Values estimated by a neural network (not calculations).

Calculations on an amorphous ErN₀.₃₉O₀.₉₁/GaN gate stack with ML-r2SCAN with hybrid band edges (remark: a learned potential made the glass; this method failed a lab check; 4f levels left out) yield an electron barrier of 0.82 eV. Calculations on ScZn7Te8Se in P4/nmm with ML-r2SCAN yield an electronic permittivity of 8.3.